compound  symmetry  method  ionic permittivity
CuSb2F8  C2/m  ML-r²SCAN+U and HSE06  13
rhombohedral TlBiO3  R-3, #148  ML-DFT-r2SCAN  23
tetragonal CuBeO2  P4_2/mmc, #131  ML-r²SCAN+U and HSE06  3.5
monoclinic Ba4Sc4Ag4Te9Se3  Cm, #8  ML-DFT-r2SCAN  11